These calculated values have been blurred a little, so none is exact

{"compound": "3C-carborundum", "system": "K hopping between interstitial positions, q = +1, unpaired electrons: 2", "method": "approximate HSE06", "remark": "If the spin changes on the way, to 0 unpaired electrons, the barrier in r2SCAN could be as low as 1.42 eV; If the spin changes on the way, to 0 unpaired electrons, the barrier in HSE06 could be as low as 1.24 eV", "3D migration barrier [eV]": 1.75}